Predictions of a model fitted to DFT for possibly hypothetical materials (not first-principles results):

[ML-r2SCAN+rVV10 with HSE06 band edges] La3GaTe6 (space group Cm), Sb on Te's site (remark: further charges may be stable): (0/−1) level relative to the valence band maximum = 0.34 eV
[ML-r2SCAN] Zn4TeS3 (space group P-43m), paired S-on-Te and Te-on-S antisites, charge: 0: close anti-site pair energy = -0.27 eV
[ML-r2SCAN+rVV10] amorphous Ge54Ti31Al15 oxide (remark: a learned potential made the glass): Young modulus = 71 GPa
[ML-r2SCAN with hybrid band edges] amorphous Ge0.9Ta0.1O2.05 on 4H-SiC (remark: a learned potential made the glass; this method failed a lab check): conduction band discontinuity (Ge0.9Ta0.1O2.05 relative to 4H-SiC) = 0.26 eV
[ML-r2SCAN+rVV10] F-43m AlP(110) on I4/mmm PbF4(001) (remark: this method failed a lab check): work of separation = 3.67 J/m²
[ML-r2SCAN+rVV10] BaSe3(001) on top of c-BN(110) (remark: this method failed a lab check): work of separation = 0.33 J/m²
[ML-r2SCAN] (100) LaTiClF6 surface (space group P21/m): VBM depth below vacuum = 8.76 eV
[ML-r2SCAN] Te2SeO7 (space group Pmn21) (remark: without LO-TO splitting): top zone-centre optical mode = 935 cm-1
[ML-r2SCAN+rVV10] GdScO3(001) on top of rhombohedral Al2O3(0001), coincidence cell 2 (remark: this method failed a lab check): work of separation = 2.25 J/m²
[ML-r2SCAN] amorphous 67SiO2-33MgO (mol%) (remark: a learned potential made the glass): total dielectric constant (electronic + ionic) = 5.72
[ML-HSE06] ruthenium molybdenum selenide RuMo2Se4 (space group P-1), F_Se (remark: further charges may be stable): (+1/0) level relative to the valence band maximum = 0.74 eV
[ML-r2SCAN] NaMg4Ga3N6 (space group C2/m): electronic contribution to the dielectric constant = 5.06
[ML-r2SCAN] ScFeB4Mo2Pt10W2 (space group P4/mbm): formation energy per atom = -0.43 eV atom⁻¹
[an ML model of the study of a defect (r2SCAN+rVV10, against HSE06's band edges)] SiS2 (space group Fd-3m), N on S's site (remark: further charges may be stable): formation energy of the defect with the Fermi level at mid-gap, under growth conditions that favour it = 2.39 eV
[ML-r2SCAN] La2YMgCo (space group P4/mmm), (100) surface: specific surface energy = 0.81 J/m²
[ML-r2SCAN] silver beryllium aluminum sulfide AgBe2AlS4 (space group I-42m), (001)-oriented surface: VBM depth below vacuum = 5.90 eV